{"compound": "TiAsI (2L)", "method": "ML-r2SCAN+rVV10", "remark": "this method failed a lab check", "work of separation [J/m²]": 0.307}